{"compound": "Cu2CdHfS4", "space_group": "P21/c", "method": "ML-DFT (r2SCAN)", "hole effective mass m_h* [m₀]": 1.3}